Properties predicted by machine learning (not first-principles results)

With ML-HSE06, we obtain for tetragonal Na2VF6 (space group P42/mnm, No. 136) a predicted band gap of 3.45 eV.
With ML-HSE06, we obtain for monoclinic Ga2HfI6 (space group P21/c, No. 14) a predicted band gap of 2.58 eV.
With ML-HSE06, we obtain for tetragonal Ca2HfNbO6 (space group P4/mmm, No. 123) a predicted band gap of 0.00 eV.
With ML-HSE06, we obtain for cubic CsAg(HF2)2 (space group Im-3, No. 204) a predicted band gap of 4.90 eV.
Calculations on Na2PS3 (space group Pm) with ML-HSE06 yield a predicted band gap of 3.86 eV.
With ML-HSE06, we obtain for tetragonal Ra2LaCu3O6 (space group P4/mmm, No. 123) a predicted band gap of 2.27 eV.
With ML-GW (G₀W₀@r²SCAN), we obtain for Ag3NbSe4 (space group P-43m) a predicted band gap of 2.43 eV.
Calculations on monoclinic BaY3H3PdS7 (space group Cc, No. 9) with ML-HSE06+D3 yield a predicted band gap of 2.41 eV.
With ML-HSE06, we obtain for monoclinic MgTe8O20 (space group Pm, No. 6) a predicted band gap of 3.36 eV.
Calculations on orthorhombic Cs3SCl (space group Pnma, No. 62) with ML-HSE06 yield a predicted band gap of 3.01 eV.
Calculations on cubic La5Sc3O12 (space group I213, No. 199) with ML-HSE06 yield a predicted band gap of 5.02 eV.
Calculations on trigonal WCa3H2 (space group P-3m1, No. 164) with ML-HSE06 yield a predicted band gap of 0.00 eV.
With ML-HSE06, we obtain for monoclinic Ca16Si14BAsN32 (space group P2, No. 3) a predicted band gap of 4.12 eV.
With ML-GW (G₀W₀@r²SCAN), we obtain for monoclinic Ga7AlNb8O32 (space group Cm, No. 8) a predicted band gap of 5.54 eV.
Calculations on monoclinic Rb3HgPO4 (space group C2, No. 5) with ML-HSEsol yield a predicted band gap of 3.41 eV.
With ML-DD-RSH-CAM with spin-orbit coupling, we obtain for tetragonal MgCdS2 (space group P4/mmm, No. 123) a predicted band gap of 1.67 eV.
Calculations on orthorhombic ScZnInSe3 (space group Cmcm, No. 63) with ML-HSE06 yield a predicted band gap of 1.76 eV.
Calculations on cubic RbAt (rubidium astatide) (space group Pm-3m, No. 221) with ML-HSE06 yield a predicted band gap of 3.59 eV.
Calculations on triclinic SiP2Se7 (space group P-1, No. 2) with ML-HSE06 yield a predicted band gap of 2.23 eV.
Calculations on tetragonal RhPdNCu (space group P4mm, No. 99) with ML-HSE06 yield a predicted band gap of 0.00 eV.
With ML-HSE06, we obtain for orthorhombic HgMg3Cl8 (space group Imm2, No. 44) a predicted band gap of 3.96 eV.
With ML-HSE06, we obtain for tetragonal SnKF4 (space group I4/mcm, No. 140) a predicted band gap of 4.75 eV.
With ML-HSEsol, we obtain for triclinic Li7NiCd4GaGe3O16 (space group P1, No. 1) a predicted band gap of 3.06 eV.
With ML-HSE06, we obtain for orthorhombic La3N2Cl3 (space group Cmmm, No. 65) a predicted band gap of 2.67 eV.